Ni2Ge(101) [Pnma] on a Bi2Te2Se(0001) [R-3m] substrate was studied in ML-r2SCAN+rVV10 (remark: this method failed a lab check), where its work of separation equals 1.02 J/m².
Within ML-r2SCAN+rVV10, Ag(111) on Si-ended La2SiO5(010) (X1 oxyorthosilicate structure) (remark: this method failed a lab check) is found to have a work of separation of 0.64 J/m².
Within ML-DFT-r2SCAN, Y2Mg5B4O10F8 (space group #15) (calculated at 300 K) is found to have an isotopically pure lattice thermal conductivity of 3.15 W/(m K).
Mg3Ba on amorphous HfO2 with 7 O/nm² between them was studied in ML-DFT-r2SCAN (remark: a learned potential made the glass; this method failed a lab check), where its effective work function equals 3.31 eV.